Estimates, from a fitted model

For each compound: ML-estimated T_m [K]; ML-estimated CTE [10⁻⁶/K]; ML-estimated bulk modulus [GPa]
SrCdSiSe4 1259, 12.9, 38.6
sodium zinc arsenide Na4ZnAs2 1034, 27.2, 24.4
Cs0.69K1.31 intermetallic (Im-3m, cubic) 349, 62.6, 2.65
AuAlCl4 442, 24.8, 11.7
K2In27Au intermetallic 508, 25.0, 39.1
K3Er2LaCl12 942, 25.7, 22.7